ML estimates for known or invented materials (not simulated directly).

formula, symmetry, system, functional, remark, result
cubic LaAlO3 (110) deposited on orthorhombic GeSe (001), -, -, ML-r2SCAN+rVV10, this method failed a lab check, interfacial work of separation 0.60 J/m^2
In0.5625Ga0.4375As/In0.3125Ga0.6875As on InAs(001), -, -, ML-HSE06 + spin-orbit coupling, this method failed a lab check, conduction-band offset (In0.3125Ga0.6875As minus In0.5625Ga0.4375As) 0.03 eV
"AlP/AlAsP (P content 81.25%) heterostructure, pseudomorphic on AlP(001)", -, -, ML-HSE06 + spin-orbit coupling, this method failed a lab check, conduction-band offset (AlAs0.1875P0.8125 minus AlP) 0.02 eV
BaPdIn2Ge, Imm2, -, ML-DFT (r2SCAN), -, free-carrier plasma frequency 4.27 eV
strontium titanium oxide Sr6TiO8, "Fm-3m, #225", substitutional Nb on the Ti site, ML-r2SCAN with HSE06 band edges, further charges may be stable, acceptor ionization energy (0/1-) 4.57 eV
Pnnm CaCl2(100) on F-43m CdTe(100), -, -, ML-r2SCAN+rVV10 with HSE06 band edges, -, valence-band offset (CaCl2 minus CdTe) -3.05 eV
cobalt aluminum iodide CoAlI6, "Fm-3m, #225", (110) slab, ML-DFT (r2SCAN), -, ionization potential (IP) 6.29 eV
magnesium zirconium manganese arsenide MgZr12Mn6As17, "Pca21, #29", -, ML-r2SCAN+rVV10, -, K0 111 GPa
La3Sn7/GaN (10-10) Schottky junction, -, -, ML-DFT (r2SCAN), -, specific interfacial energy 0.73 J/m^2
Ni49Co27Fe12B12 amorphous alloy, -, -, ML-DFT (r2SCAN), a learned potential made the glass, per-atom formation energy 0.03 eV per atom
1L-arsenene/Fe (110), -, -, ML-r2SCAN+rVV10 with HSE06 band edges, this method failed a lab check, φBn 0.79 eV
La4C3, I-43d, "(110) surface, from the bulk band edges", ML-DFT (r2SCAN), -, ionization potential (IP) 2.62 eV